Surrogate-model predictions

1. LaPd₃(110) on top of Nb₃Al₂C(110): surrogate r2SCAN+rVV10 work of separation 4.3 J m-2